Estimates, from a fitted model

For each compound: ML-estimated linear thermal expansion coefficient [10⁻⁶ K⁻¹]; ML-estimated bulk modulus B [GPa]
Cl₃F₃SeSi | 28.2 10.2
intermetallic Pt₂Zn | 11.6 213
barium zinc gallium chloride (BaZnGaCl₇) | 23.1 22.1
Hg₃I₉Sb₂ | 32.4 15.2
Ta0.11Cr0.89S2 | 10.6 51
Na4AlGaRuS7 | 17.6 35.3
Al₂Mg₃O₆ | 8.7 175
CdK₂S₄Si | 24.7 25.5
europium iron antimonide (EuFe₂Sb₂) | 17.4 36.6
sodium plumbite | 22.8 37.1
intermetallic Sr₂Co₃ | 19.3 36.8
PrFeAs₀.₅PN₀.₅ | 12.1 97
CuI2 | 23.0 17.6
ytterbium yttrium fluoride (Yb₀.₅₅Y₀.₄₅F₂.₉) | 12.7 83
Pb₀.₈Ca₀.₀₀₁CO₃.₁₉₉ | 21.1 64
Ge₀.₃Pb₀.₇O₂ | 5.1 170
potassium iron cobalt oxide (K₀.₉₈Fe₀.₈Co₀.₂O₂) | 14.1 71
nickel indium telluride (NiIn₆Te₁₀) | 11.2 28.0
zirconium cobalt molybdenum antimonide (ZrCoMo₀.₁Sb₀.₉) | 8.4 139
ScTaO4 | 4.8 195
Fe2V0.0658Nb0.5922C0.262 | 10.2 199
vanadium molybdenum nitride (V₀.₃Mo₀.₇N₀.₅₅) | 7.1 326
lithium gold oxide (Li₃AuO₂) | 19.1 63
sodium chromium oxide (NaCrO₄) (I4₁/amd, #141) | 27.2 32.5
Ba3In4O9 | 10.8 110
aluminium monoselenide (P-6m2, #187) | 9.9 29.2
cobalt iron manganese oxide (Co₀.₉₉Fe₁.₀₁MnO₄) | 9.5 167
AsErO₄ | 5.4 144
barium iron cadmium selenide (BaFe₁.₉₄Cd₀.₀₆Se₃) (Pnma, #62) | 14.7 33.6
sodium strontium indium phosphide (Na₃Sr₃InP₄) (P6₃mc, #186) | 16.5 40.8
intermetallic Mo₀.₉₉₀₃Au₀.₀₀₉₇ | 5.4 266
O₇Sb₄Sn | 12.4 38.8